Estimates for ideal, clean interfaces

[ML-estimated r2SCAN+rVV10] SrSn2As2(0001)/TiSi(001) stack: work of separation = 1.09 J/m²
[ML-estimated r2SCAN+rVV10] Fm-3m LiI(100) on Fd-3m ZnFe2O4(100): work of separation = 1.14 J/m²
[ML-estimated r2SCAN+rVV10] DyH2(110)/Nb3Te(100) stack: work of separation = 2.31 J/m²
[ML-estimated r2SCAN+rVV10] F-43m InSb(100) on I-42d CuPN2(101): work of separation = 1.63 J/m²
[ML-estimated r2SCAN+rVV10] Fd-3m LuIr2(100) on P63mc InN(10-10) (remark: this method failed a lab check: work of separation): work of separation = 2.66 J/m²
[ML-estimated r2SCAN+rVV10] Ca(111) in contact with tetragonal zirconia-structured ZrO2(001) (remark: this method failed a lab check: a work of adhesion's change between two substrates): work of separation = 1.55 J/m²
[ML-estimated r2SCAN+rVV10] Sn(100)/OsSb2(110) stack (remark: this method failed a lab check: work of separation): work of separation = 0.87 J/m²
[ML-estimated r2SCAN+rVV10] Au(111)/PbBr2(100) stack (remark: this method failed a lab check: work of separation): work of separation = 0.36 J/m²
[ML-estimated r2SCAN+rVV10] Na(100)/cubic CuI(100) stack (remark: this method failed a lab check: work of separation): work of separation = 0.54 J/m²
[ML-estimated r2SCAN+rVV10] hexagonal Co(0001)/TiW(111) [bcc (111)] stack: work of separation = 4.09 J/m²
[ML-estimated r2SCAN+rVV10] Sr(001) in contact with ZnGa2O4(001) (remark: this method failed a lab check: a work of adhesion's change between two substrates): work of separation = 1.69 J/m²
[ML-estimated r2SCAN+rVV10] Al(111)/SnSe(100) [Pnma] stack (remark: this method failed a lab check: work of separation): work of separation = 0.59 J/m²
[ML-estimated r2SCAN+rVV10] TiIr3(111)/Ba3P2O8(0001) stack (remark: this method failed a lab check: work of separation): work of separation = 0.76 J/m²
[ML-estimated r2SCAN+rVV10] TaO2(100)/PdGa(100) stack: work of separation = 1.08 J/m²
[ML-estimated r2SCAN+rVV10] WC(11-20)/CuBS2(103) stack (remark: this method failed a lab check: work of separation): work of separation = 2.04 J/m²
[ML-estimated r2SCAN+rVV10] cubic GaN(100)/InSb(100) stack: work of separation = 2.43 J/m²